Properties predicted by machine learning for known or invented materials (not calculations).

We ran an ML model of a dielectric-dependent hybrid+SOC on the junction between BaTiₓGe₁₋ₓO₃ (x = 0.75) and KₓNa₁₋ₓSbO₃ (x = 0.5) (substrate: NdScO₃(001)) (remark: this method failed a lab check) and found that its band offset CBM(second layer) − CBM(first layer) is -1.80 eV. When the (10-1) surface plane of monoclinic BiCaO₆VZn (P2₁/m) (from the bulk band edges) is calculated with ML-r²SCAN, the ionization potential is 6.35 eV.